# Machine-learning estimates for possibly hypothetical materials

orthorhombic NpAuTlS3 (Cmcm), V_S^{0}, S-rich by ML-DFT (r2SCAN) → defect formation enthalpy ΔHf 2.11 eV
cubic LaAlO3 (lanthanum aluminate) (Pm-3m), V_Al^{0}, Al-rich by ML-DFT (r2SCAN) → defect formation enthalpy ΔHf 13.10 eV
orthorhombic HfPS (Immm), V_S^{0}, S-rich by ML-DFT (r2SCAN) → defect formation enthalpy ΔHf 3.62 eV
LiScPo2 (R-3m), neutral Po vacancy, Po-rich by ML-DFT (r2SCAN) → defect formation enthalpy ΔHf 2.92 eV
V4InNb2 (Cmcm), neutral Nb vacancy, Nb-rich by ML-DFT (r2SCAN) → defect formation enthalpy ΔHf 2.80 eV
CoInGeS4 (I-4), neutral S vacancy, S-rich by ML-r2SCAN+rVV10 → defect formation enthalpy ΔHf 2.07 eV
BaHgS2 (Pmc21), neutral S vacancy, S-rich by ML-DFT (r2SCAN) → defect formation enthalpy ΔHf 1.57 eV
LuZnAsTe (P3m1), neutral Te vacancy, Te-rich by ML-r2SCAN+rVV10 → defect formation enthalpy ΔHf 3.30 eV
orthorhombic Ga4Bi2O9 (Pbam), V_Ga^{0}, Ga-rich by ML-DFT (r2SCAN) → defect formation enthalpy ΔHf 8.70 eV
orthorhombic CrZn2MgN4 (Pmn21), V_N^{0}, N-rich by ML-DFT (r2SCAN) → defect formation enthalpy ΔHf 2.22 eV
Ba2ZnO3 (Pnma), neutral O vacancy, O-rich by ML-DFT (r2SCAN) → defect formation enthalpy ΔHf 4.92 eV
hexagonal HfO (hafnium monoxide) (P63/mmc), V_O^{0}, O-rich by ML-r2SCAN+rVV10 → defect formation enthalpy ΔHf 5.94 eV